Formula & Symmetry & Case & Theory & Remark & Result \\
\hline
monoclinic SrLaNiRuO$_{6}$(010) & No. 7 & - & ML-DFT (r2SCAN) & - & ionization energy 5.31 eV \\
rhombohedral Bi$_{6}$TeO$_{12}$ & No. 148 & substitutional arsenic on the tellurium site (As$_{Te}$), optimal growth conditions for forming the defect & ML-r²SCAN+rVV10 with HSE06 band edges & further charges may be stable & E$_{form}$ (E$_{F}$ at midgap) 0.74 eV \\
tetragonal Ac$_{5}$Si$_{4}$Ni$_{7}$ & No. 87 & - & ML-DFT (r2SCAN) & - & estimated E$_{g}$ 0.00 eV \\
Fm-3m LiI(100) on P-4m2 HgCdTe2(100) [zincblende (110)] & - & - & ML-r²SCAN+rVV10 & this method failed a lab check & work of separation 0.23 J/m² \\
triclinic Tl$_{2}$SiSe$_{3}$ & No. 2 & selenium on the silicon site (Se$_{Si}$) & ML-hybrid DFT (HSE06) & further charges may be stable & (0/-1) CTL above the VBM 1.10 eV \\
tetragonal NbPt$_{12}$In$_{3}$(103) & No. 123 & - & ML-DFT (r2SCAN) & - & E$_{ads}$(H) from r2SCAN -0.76 eV \\
tetragonal Ra$_{3}$Hf$_{2}$O$_{7}$ & No. 139 & - & ML-DFT (r2SCAN) & without LO-TO splitting & maximum zone-center phonon frequency (no LO-TO splitting) 637 cm-1 \\
trigonal Cu$_{29}$Cr$_{3}$Sb$_{4}$(2$\bar{1}$$\bar{1}$2) & No. 157 & - & ML-RPBE & - & RPBE-calculated adsorption energy E$_{ads}$ for OH -0.39 eV \\
amorphous Ge0.6Mg0.4O1.6 on GaN & - & - & ML-r²SCAN with hybrid band edges & a learned potential made the glass; this method failed a lab check & E$_{c}$(Ge$_{0.6}$Mg$_{0.4}$O$_{1.6}$) - E$_{c}$(GaN) 1.20 eV \\
Mg3VCl8 & R-3m & - & ML-r²SCAN+U and HSE06 & - & static k value 4.89 \\
Sr2GaAlSe5 & Cmc21 & Br on Se's site & ML-r²SCAN+rVV10 with HSE06 band edges & further charges may be stable & (0/-1) CTL above the VBM 2.26 eV \\
TiNiO3 & R3c & (0001) surface & ML-DFT (r2SCAN) & - & E$_{surf}$ 1.36 J/m² \\